Surrogate-model predictions for known or invented materials (not first-principles results):

Crystal	Space group	Theory	Remark	Result
V2OsIr	Immm	ML-r2SCAN	-	plasma frequency 4.84 eV
Rh(100)/GaS monolayer junction	-	ML-r²SCAN+rVV10 with HSE06 band edges	this method failed a lab check	electron barrier 1.05 eV